Rough figures, taken from calculations and perturbed at random.

Next is the AlxGa1−xN (x = 0.625)–InxAl1−xN (x = 0.1875) heterointerface on GaN(0001) (remark: this method failed a lab check: barrier for holes), where approximate HSE06 with spin–orbit coupling puts the valence band offset E_v(Al0.625Ga0.375N) − E_v(In0.1875Al0.8125N) at about -0.26 eV.
If you need the binding energy of the complex (positive = bound) for F_O^• + V_Al^× -> (F_O–V_Al)^• for the F–vacancy complex (F_O–V_Al) in corundum (Al2O3) (remark: the host may rearrange around F_O–v_Al(+1); v_Al can rearrange into a lower defect), approximate PBE0 gives about 1.52 eV.
In approximate r2SCAN+rVV10 with HSE06 band edges, the p-type barrier height associated with a Ta2Se(001) (P4/nmm)/HoN(100) (Fm-3m) stack (remark: this method failed a lab check: a barrier's change between two metals on one substrate; 4f levels left out) is about 0.53 eV.
Evaluating the E_f^vac for Cu migration by the vacancy mechanism in Ru (P63/mmc, hcp, on Ru's site, paired with a vacancy of Ru) with approximate r2SCAN gives 3.15 eV.
The approximate PBE0 prediction for the binding energy of the complex (positive = bound) for Mg_Hf^• + Sc_Hf^• -> (Mg_Hf–Sc_Hf)^•• of the Mg–Sc complex (Mg_Hf–Sc_Hf) in monoclinic HfO2 (remark: the host may rearrange around Mg_Hf–Sc_Hf(+2); the host may rearrange around Mg_Hf(+1); the host may rearrange around Sc_Hf(+1)) is about 0.30 eV.
The valence band offset E_v(MoS2) − E_v(BiBrTe) that approximate r2SCAN+rVV10 with HSE06 band edges assigns to BiBrTe on MoS2 (remark: this method failed a lab check: barrier for holes) is about -0.6 eV.
Modelling an YbHg(110) (Pm-3m)/PbSe(110) (Fm-3m) stack (remark: this method failed a lab check: a barrier's change between two metals on one substrate) with approximate r2SCAN+rVV10 with HSE06 band edges, one finds that the p-type barrier height is about 0.50 eV.
The table lists the approximate r2SCAN segregation energy at the most favourable site for molybdenum in hexagonal close-packed cobalt at 450 K as about -0.36 eV.
The approximate HSE06 metastable E_CBM - E(+2/+3) for the C–Zn complex (C_N–Zn_Ga) in GaN is 2.6 eV.
For the Ca–N complex (Ca_Al–N_O) in sapphire (Al2O3), the binding energy of the complex (positive = bound) for Fermi energy at the conduction band edge at the approximate HSE06 level of theory is -1.13 eV.
Based on approximate r2SCAN+rVV10 with HSE06 band edges, the valence band offset E_v(SnS) − E_v(CdCl2) for CdCl2 on SnS (remark: this method failed a lab check: barrier for holes) is estimated at about 3.81 eV.
With exchange and correlation described by approximate r2SCAN with HSE06 band edges, the n-type barrier height for β-Ga2O3(100) covered by Ta2C (remark: this method failed its lab check) is about 0.1 eV.
Estimated energy to move the impurity from the main interface site to the Ga site in the fourth atomic layer of GaAs for Ge substituting for Ga or In at the In0.5Ga0.5P/GaAs(001) interface (1.56·10¹⁴ at./cm²) (approximate HSE06): 0.01 eV.
With exchange and correlation described by approximate r2SCAN, the segregation energy at the most favourable site for W in the Ta matrix (T = 500 K) is 0.1 eV.
For the Cu(110)–InSe monolayer interface, the work per unit area to rigidly separate the interface expected from approximate r2SCAN+rVV10 is 1.16 J/m^2.
